Surrogate-model predictions for known or invented materials (not simulated directly):

Dy$_{0.9}$Hf$_{0.1}$O$_{1.55}$/1L MoS$_2$ stack
functional: ML-r2SCAN with hybrid band edges
remark: a learned potential made the glass; this method failed a lab check; 4f levels left out
electron injection barrier: 3.3 eV

Pr$_{0.5}$Ti$_{0.5}$O$_{1.27}$N$_{0.32}$/1L WS$_2$ stack
functional: ML-r2SCAN with hybrid band edges
remark: a learned potential made the glass; this method failed a lab check; 4f levels left out
electron injection barrier: 2.1 eV

Ho$_{0.7}$Sc$_{0.3}$O$_{1.5}$/4H-SiC stack
functional: ML-r2SCAN with hybrid band edges
remark: a learned potential made the glass; this method failed a lab check; 4f levels left out
electron injection barrier: 0.1 eV

Ti$_{0.9}$Ga$_{0.1}$O$_{1.95}$/Ge stack
functional: ML-r2SCAN with hybrid band edges
remark: a learned potential made the glass; this method failed a lab check
electron injection barrier: 1.1 eV